InAlWO6 (P-31c) by ML-r2SCAN → electron effective mass 1.05 m_e
SrBaBeBi2 (Cmc21) by ML-r2SCAN+rVV10 → electron effective mass 0.37 m_e
Na₂KGaAs₂ (sodium potassium gallium arsenide) (Cmcm, No. 63) by ML-r2SCAN → electron effective mass 0.141 m_e
Sc₄N₂O₃ (C2/m, No. 12) by ML-r2SCAN → electron effective mass 0.87 m_e
PdGe₁₁O₂₄ (C2, No. 5) by ML-r2SCAN → electron effective mass 8.5 m_e
C₂₄H₂₇CaO₆ (Pm, No. 6) by ML-r2SCAN+rVV10 → electron effective mass 9.3 m_e
LiY(SO₄)₂ (P2₁/c, No. 14) by ML-r2SCAN → electron effective mass 7.2 m_e
Cs2PtI6 (Fm-3m) by ML-r2SCAN+rVV10 → electron effective mass 0.38 m_e
C17H17N3O2S (P21) by ML-r2SCAN+rVV10 → electron effective mass 7.5 m_e
Rb₂BeCdSe₂S (P2₁/c, No. 14) by ML-r2SCAN+rVV10 → electron effective mass 0.31 m_e
Cs₃KMo₂O₈ (cesium potassium molybdenum oxide) (P2₁3, No. 198) by ML-r2SCAN → electron effective mass 7.6 m_e
MgSi₂B₂O₈ (Pnma, No. 62) by ML-r2SCAN → electron effective mass 0.53 m_e